Calculated results with some random noise added

Crystal & Space group & System & Theory & Remark & Result \\
\hline
ordered Hf$_{0.5}$Zr$_{0.5}$O$_2$ & Pc & Zr-site Y complexed with Zr-site Y (YZr–YZr), chemically ordered alloy & approximate hybrid DFT (HSE06) & - & E$_b$ (neutral defects, positive means attraction) 0.78 eV \\
alpha-quartz SiO2 & P3221 & C on O's site next to Mg on Si's site & approximate hybrid DFT (HSE06) & the host may rearrange around Mg_Si(0) & E$_b$ ((C$_\text{O}$-Mg$_\text{Si}$)$^{0}$ formed from C$_\text{O}^{0}$ + Mg$_\text{Si}^{0}$, positive means attraction) 5.14 eV \\
bixbyite In$_2$O$_3$ & - & F interstitial complexed with In-site Mg (F$_\text{i}$–Mg$_\text{In}$) & approximate hybrid DFT (HSE06) & Mg_In–F_i(0) can rearrange into a lower defect; Mg_In–F_i can rearrange into a lower defect; F_i can rearrange into a lower defect & E$_b$ ((Mg$_\text{In}$-F$_\text{i}$)$^{0}$ formed from Mg$_\text{In}^{0}$ + F$_\text{i}^{0}$, positive means attraction) 0.12 eV \\
GaN (gallium nitride) & - & Ga-site Be complexed with N-site As (BeGa–AsN) & approximate hybrid DFT (HSE06) & As_N–Be_Ga can rearrange into a lower defect & E$_b$ ((As$_\text{N}$-Be$_\text{Ga}$)$^{-1}$ formed from As$_\text{N}^{0}$ + Be$_\text{Ga}^{-1}$, positive means attraction) 0.61 eV \\
sapphire (Al$_2$O$_3$) & - & Cu interstitial complexed with Al-site Zn (Cu$_\text{i}$–Zn$_\text{Al}$) & approximate hybrid DFT (HSE06) & the host may rearrange around Zn_Al–Cu_i(-2); Zn_Al–Cu_i can rearrange into a lower defect; the host may rearrange around Cu_i(-1) & E$_b$ ((Zn$_\text{Al}$-Cu$_\text{i}$)$^{-2}$ formed from Zn$_\text{Al}^{-1}$ + Cu$_\text{i}^{-1}$, positive means attraction) 0.56 eV \\
monoclinic ZrO$_2$ & P2$_1$/c & Zr-site Nb complexed with Zr-site Ge (NbZr–GeZr) & approximate hybrid DFT (HSE06) & - & E$_b$ ((Ge$_\text{Zr}$-Nb$_\text{Zr}$)$^{-1}$ formed from Ge$_\text{Zr}^{-2}$ + Nb$_\text{Zr}^{+1}$, positive means attraction) 0.84 eV \\
GaP (gallium phosphide) & - & Ga-site Zn complexed with P-site O (ZnGa–OP) & approximate hybrid DFT (HSE06) & - & E$_b$ ((O$_\text{P}$-Zn$_\text{Ga}$)$^{0}$ formed from O$_\text{P}^{+1}$ + Zn$_\text{Ga}^{-1}$, positive means attraction) 0.84 eV \\
wurtzite AlN & P63mc & Ga on Al's site next to Hf on Al's site & approximate hybrid DFT (HSE06) & - & E$_b$ (p-type limit, E$_F$ = E$_v$, positive means attraction) -0.07 eV \\